At the ML-r2SCAN with hybrid band edges level, the a-Y₀.₇Mg₀.₃O₁.₃₅/single-layer WS₂ interface (remark: a learned potential made the glass; this method failed a lab check) shows an electron injection barrier of 3.08 eV.
According to ML-r2SCAN with hybrid band edges, amorphous Ti0.6Pr0.4O1.8 on Si (remark: a learned potential made the glass; this method failed a lab check; 4f levels left out) has an electron injection barrier of 0.84 eV.
According to ML-r2SCAN with hybrid band edges, the a-Hf₀.₇Ti₀.₃O₁.₇₁N₀.₁₉/4H-SiC interface (remark: a learned potential made the glass; this method failed a lab check) has an electron injection barrier of 0.01 eV.
According to ML-r2SCAN with hybrid band edges, amorphous Al0.8Er0.2O1.09N0.27 on GaN (remark: a learned potential made the glass; this method failed a lab check; 4f levels left out) has an electron injection barrier of 1.91 eV.